Surrogate-model predictions

* Fm-3m TbN(100)/Cmcm NaAlF4(010): surrogate r²SCAN+rVV10 interface separation energy 0.69 J/m^2
* Fm-3m Co2FeGa(100)/Pm-3n V3Si(100): surrogate r²SCAN+rVV10 interface separation energy 4.56 J/m^2
* Pm-3m TbMg(100) on P3121 BaZnO2(01-12): surrogate r²SCAN+rVV10 (remark: this method failed a lab check: work of separation) interface separation energy 2.24 J/m^2
* Pm-3m Fe4N(110)/P4_2/mnm Bi2MgO6(101): surrogate r²SCAN+rVV10 (remark: this method failed a lab check: work of separation) interface separation energy 4.97 J/m^2
* Im-3m Mo(111)/P6_3/mmc AuSn(0001): surrogate r²SCAN+rVV10 interface separation energy 3.9 J/m^2
* I4/mmm Y2BiO2(001)/P6_3/mmc NiSb(10-10): surrogate r²SCAN+rVV10 interface separation energy 2.37 J/m^2
* R-3m MgAl2Se4(0001)/Pm-3m CsBr(110): surrogate r²SCAN+rVV10 interface separation energy 0.21 J/m^2
* I4/mmm TiGa3(001)/Pm-3m Ba3SnO(110): surrogate r²SCAN+rVV10 interface separation energy 1.06 J/m^2